| compound | space group | method | maximum effective transverse piezoelectric stress constant of a clamped thin film [C/m2] |
|---|---|---|---|
| rhombohedral strontium lanthanum niobium oxide Sr$_2$LaNbO$_6$ | R3 | ML-DFT (r2SCAN) | 1.03 |
| orthorhombic mercury lanthanum oxide HgLa$_4$O$_7$ | Pmn2$_1$ | ML-DFT (r2SCAN) | 0.71 |
| tetragonal Al$_2$AsSb | P$\bar{4}$m2 | ML-r2SCAN+rVV10 and r2SCAN | 0.079 |
| hexagonal FeO$_{14}$P$_4$Ta | P6$_3$ | ML-r2SCAN+U and HSE06 | 0.080 |
| Sr3LaFe5W2O16 | Pna21 | ML-r2SCAN+U and HSE06 | 0.337 |
| Na3Sr3GaAs4 | P63mc | ML-r2SCAN+rVV10 and r2SCAN | 0.340 |
| rhombohedral KN$_3$O$_6$Pb | R3 | ML-DFT (r2SCAN) | 0.342 |
| orthorhombic strontium bismuth chromium sulfide Sr$_2$BiCrS$_5$ | Cmc2$_1$ | ML-DFT (r2SCAN) | 0.42 |
| melilite-type Ca$_2$Ge$_2$O$_7$Zn | - | ML-DFT (r2SCAN) | 0.270 |
| Co2WTe4 | I-42m | ML-r2SCAN+rVV10 and r2SCAN | 0.123 |
| rhombohedral barium manganese tantalum oxide Ba$_3$MnTa$_2$O$_9$ | R3 | ML-r2SCAN+U and HSE06 | 0.46 |
| monoclinic CaF$_5$Sb | Cc | ML-DFT (r2SCAN) | 0.44 |
| triclinic Cl$_5$Nb$_2$O | P1 | ML-r2SCAN+U and HSE06 | 0.254 |
| hexagonal As$_2$Ge$_3$Te$_6$ | P6$_3$mc | ML-r2SCAN+rVV10 and r2SCAN | 0.97 |
| monoclinic Ag$_2$MgS$_2$Se$_2$Sn | C2 | ML-r2SCAN+rVV10 and r2SCAN | 0.38 |
| orthorhombic strontium cobalt oxide SrCo$_4$O$_7$ | Pmn2$_1$ | ML-DFT (r2SCAN) | 0.75 |
| tetragonal Ag$_8$GeSn$_3$Te$_{16}$Zn$_4$ | I$\bar{4}$ | ML-r2SCAN+rVV10 and r2SCAN | 0.098 |
| tetragonal As$_3$Ge$_2$PZn$_2$ | I4$_1$cd | ML-DFT (r2SCAN) | 0.124 |
| La5Se2O12 | Pmn21 | ML-r2SCAN+U and HSE06 | 0.63 |
| tetragonal gallium telluride Ga$_2$Te$_3$ | I4$_1$md | ML-r2SCAN+rVV10 and r2SCAN | 0.080 |
| BaInAlSe4 | Cc | ML-r2SCAN+rVV10 and r2SCAN | 0.285 |
| orthorhombic strontium aluminum oxide SrAl$_4$O$_7$ | Pmn2$_1$ | ML-DFT (r2SCAN) | 0.60 |
| rhombohedral radium cadmium titanium oxide RaCdTi$_2$O$_6$ | R3 | ML-r2SCAN+U and HSE06 | 1.35 |
| orthorhombic F$_{24}$Sb$_4$SrZn | Aea2 | ML-r2SCAN+rVV10 and r2SCAN | 0.112 |